Within ML-r2SCAN+rVV10, the Bi2O3(−101)–Be(0001) interface (remark: this method failed a lab check) is found to have an ideal work of separation of 1.06 J m-2.
Ca(001) on Li-ended LiAlO2(101) (γ-LiAlO2 structure) was studied in ML-r2SCAN+rVV10 (remark: this method failed a lab check), where its ideal work of separation equals 0.83 J m-2.
the CoSi2(110)–Sn(100) interface was studied in ML-r2SCAN+rVV10 (remark: this method failed a lab check), where its ideal work of separation equals 1.86 J m-2.
Within ML-r2SCAN+rVV10, Ba(110) on Ta2O5(111) (B-type pentoxide structure) (remark: this method failed a lab check) is found to have an ideal work of separation of 1.67 J m-2.
Within ML-r2SCAN+rVV10, the YAlO3(001)–Co(0001) interface (remark: this method failed a lab check) is found to have an ideal work of separation of 1.55 J m-2.
Within ML-r2SCAN+rVV10, W(110) on Si2N2O(110) (sinoite structure) (remark: this method failed a lab check) is found to have an ideal work of separation of 2.39 J m-2.
Within ML-r2SCAN+rVV10, the MoSi2(110)–Bi(0001) interface (remark: this method failed a lab check) is found to have an ideal work of separation of 1.05 J m-2.
Cu(111) on ZrC(110) (rock salt structure) was studied in ML-r2SCAN+rVV10 (remark: this method failed a lab check), where its ideal work of separation equals 3.43 J m-2.
Within ML-r2SCAN+rVV10, Ir(111) on Ni2Si(101) (Co2Si structure) (remark: this method failed a lab check) is found to have an ideal work of separation of 4.51 J m-2.
the LiYF4(112)–Mo(110) interface was studied in ML-r2SCAN+rVV10 (remark: this method failed a lab check), where its ideal work of separation equals 0.69 J m-2.
Within ML-r2SCAN+rVV10, the Ti-ended Ti2SnC(0001)–Tl(0001) interface (remark: this method failed a lab check) is found to have an ideal work of separation of 2.46 J m-2.
Within ML-r2SCAN+rVV10, Al3Sc(111) on LiTaO3(10−10) (lithium niobate structure) (remark: this method failed a lab check) is found to have an ideal work of separation of 1.21 J m-2.
Within ML-r2SCAN+rVV10, Ir(111) on KTaO3(110) (cubic perovskite structure) (remark: this method failed a lab check) is found to have an ideal work of separation of 0.96 J m-2.
the TaN-ended Ta2N(11−21)–Bi(0001) interface was studied in ML-r2SCAN+rVV10 (remark: this method failed a lab check), where its ideal work of separation equals 1.48 J m-2.
the Ca-ended CaSnO3(010)–Tl(0001) interface was studied in ML-r2SCAN+rVV10 (remark: this method failed a lab check), where its ideal work of separation equals 0.57 J m-2.
the Mo-ended MoC(0001)–Rh(001) interface was studied in ML-r2SCAN+rVV10 (remark: this method failed a lab check), where its ideal work of separation equals 5.89 J m-2.
Within ML-r2SCAN+rVV10, Cu(001) on LaGaO3(010) (orthorhombic perovskite structure) (remark: this method failed a lab check) is found to have an ideal work of separation of 2.05 J m-2.
the Ti-ended Ti2SC(0001)–Cu3Au(111) interface was studied in ML-r2SCAN+rVV10 (remark: this method failed a lab check), where its ideal work of separation equals 4.01 J m-2.
the LiGaO2(010)–Ag(111) interface was studied in ML-r2SCAN+rVV10 (remark: this method failed a lab check), where its ideal work of separation equals 0.91 J m-2.
the CaF2(111)–Sb(0001) interface was studied in ML-r2SCAN+rVV10 (remark: this method failed a lab check), where its ideal work of separation equals 0.20 J m-2.
the Li2O(110)–W(110) interface was studied in ML-r2SCAN+rVV10 (remark: this method failed a lab check), where its ideal work of separation equals 1.53 J m-2.
the Ti2N(101)–Pd(001) interface was studied in ML-r2SCAN+rVV10 (remark: this method failed a lab check), where its ideal work of separation equals 4.18 J m-2.
Within ML-r2SCAN+rVV10, the AlPO4(10−12)–Sc(0001) interface (remark: this method failed a lab check) is found to have an ideal work of separation of 1.97 J m-2.
Ni(001) on LaScO3(001) (orthorhombic perovskite structure) was studied in ML-r2SCAN+rVV10 (remark: this method failed a lab check), where its ideal work of separation equals 1.86 J m-2.
Within ML-r2SCAN+rVV10, the MoC(10−10)–Ir(111) interface (remark: this method failed a lab check) is found to have an ideal work of separation of 5.09 J m-2.
the KMgF3(110)–Cd(0001) interface was studied in ML-r2SCAN+rVV10 (remark: this method failed a lab check), where its ideal work of separation equals 0.36 J m-2.
Within ML-r2SCAN+rVV10, the Pd2Si(11−21)–Li(110) interface (remark: this method failed a lab check) is found to have an ideal work of separation of 2.33 J m-2.
the BP(110)–V(110) interface was studied in ML-r2SCAN+rVV10 (remark: this method failed a lab check), where its ideal work of separation equals 4.01 J m-2.
Within ML-r2SCAN+rVV10, the Mo-ended MoC(0001)–CoAl(110) interface (remark: this method failed a lab check) is found to have an ideal work of separation of 4.58 J m-2.
Within ML-r2SCAN+rVV10, Pd(111) on NbSi2(11−21) (C40 structure) (remark: this method failed a lab check) is found to have an ideal work of separation of 4.44 J m-2.
Within ML-r2SCAN+rVV10, Bi(0001) on HfSi2(111) (C49 structure) (remark: this method failed a lab check) is found to have an ideal work of separation of 0.70 J m-2.
Within ML-r2SCAN+rVV10, Ag(001) on NbSi2(0001) (C40 structure) (remark: this method failed a lab check) is found to have an ideal work of separation of 2.25 J m-2.